Surrogate-model predictions

wurtzite GaN, substitutional La on the Ga sublattice paired with interstitial Cr
functional: surrogate HSE06
binding energy of the neutral pair: 0.35 eV

zinc-blende InP in F-43m, complex of the Al-on-In substitution and Si occupying one In site at nearest-neighbour separation
functional: ML-HSE06
binding energy (positive if they attract) (Al_In(0) + Si_In(+1) → Al_In–Si_In(+1)): -0.06 eV

monoclinic Ga2O3, single F atom replacing O and Te on the O sublattice on neighbouring sites
functional: estimated HSE06
remark: shallow levels aren't counted
ε(+5/+3) measured down from the conduction band edge: 3.58 eV

diamond, S on C's site next to interstitial Li
functional: surrogate HSE06
remark: shallow levels aren't counted
+3/+2 ionization level above the VBM: 0.65 eV